Q: What does ML-r²SCAN give for the crystalline Hf$_{3}$Ir/a-ZrO$_{2}$ interface (remark: a learned potential made the glass; this method failed a lab check)?
A: The metal gate effective work function is 3.59 eV.

Q: What does ML-r²SCAN give for BiRu on amorphous ZrO2 (remark: a learned potential made the glass; this method failed a lab check)?
A: The metal gate effective work function is 4.34 eV.

Q: What does ML-r²SCAN give for the Be$_{3}$Pt/a-HfSiO$_{4}$ interface (remark: a learned potential made the glass; this method failed a lab check)?
A: The metal gate effective work function is 4.10 eV.

Q: What does ML-r²SCAN give for largely disordered Au3Ir on amorphous HfO2 (remark: a learned potential made the glass; this method failed a lab check)?
A: The metal gate effective work function is 5.09 eV.

Task: estimate the ML-r²SCAN result for the largely disordered IrW/a-HfO$_{2}$ interface (remark: a learned potential made the glass; this method failed a lab check).
Answer: metal gate effective work function 4.36 eV

Task: estimate the ML-r²SCAN result for Ni3Ca on amorphous Al2O3 (remark: a learned potential made the glass; this method failed a lab check).
Answer: metal gate effective work function 3.46 eV

Task: estimate the ML-r²SCAN result for the crystalline Ru$_{3}$V/a-HfO$_{2}$ interface (remark: a learned potential made the glass; this method failed a lab check).
Answer: metal gate effective work function 4.32 eV

Q: What does ML-r²SCAN give for the crystalline Lu$_{3}$Cu/a-ZrO$_{2}$ interface (remark: a learned potential made the glass; this method failed a lab check)?
A: The metal gate effective work function is 3.53 eV.